# A fitted model's guesses for real and hypothetical materials

ML-r²SCAN+rVV10 run on LaLu6Zr4Cd2Bi8 [Cmcm] finished: states at Fermi level with spin-orbit coupling = 0.488 per eV per atom
ML-DFT (PBEsol) run on Li2PdIrH6 [Fm-3m, No. 225] finished: density = 6.43 g/cm³
ML-r²SCAN shifted to the HSE06 gap run on RbAg3Cd(SN)6 [P2/m, No. 10] finished: efficiency of an ideal solar cell 0.5 μm thick by direct absorption = 4.8 %
ML-PBEsol+U run on PbPt3O8 [P1, No. 1] finished: total infrared intensity = 6363 km/mol
ML-r²SCAN+rVV10 run on Fm-3m HgF2 (100) covered by Cmcm Nb2B3 (010) finished: interface dipole = -2.48 eV
ML-r2SCAN meta-GGA run on La6AgAl2 [R-3, No. 148] finished: unscreened plasma energy of free electrons = 2.05 eV
ML-r²SCAN shifted to the HSE06 gap run on CsSiF5 [Imm2, No. 44] finished: refractive index at long wavelengths = 1.383
ML-r2SCAN meta-GGA run on BaNd2O4 [Pnma] finished: volume = 17.2 Å³ per atom